Estimates, from a fitted model

# ML-estimated heat of formation [eV atom⁻¹]; ML-estimated total thermal conductivity [W m⁻¹ K⁻¹]; ML-estimated Debye θ [kelvin]; ML-estimated atomic volume [Å³]
SmHg3 -0.48 17.3 142 23
PdBaF4 -2.86 1.88 219 17.6
Pt4Cr -0.16 24.1 276 14.6
rhodium mononitride 0.08 51 457 10.2
Fe3YbCa4O10 -2.74 4.43 461 12.4
W2Fe3Gd3O13 -2.63 1.96 383 12.3
GeZnO3 -1.94 7.2 491 10.1
Ho5Cd24 -0.26 36.0 219 23
manganese dihydride -0.12 13.4 528 7.6
AuPt3 0.04 53 224 15.3
Mo2H18N4O9 -0.90 1.83 331 9.2
Bi6CoInO12 -1.31 1.04 258 15.3
gold(I) fluoride -0.55 2.04 109 17.4
La2EuCrO7 -3.25 2.18 360 14.2
CsCeTe2 -1.66 0.92 143 42
Ir2V -0.40 28.4 395 13.9